Output of a DFT surrogate for real and hypothetical materials.

* Ba3In3P5 (R-3c): ML-r²SCAN+rVV10 energy offset of the second conduction band from the first 0.02 eV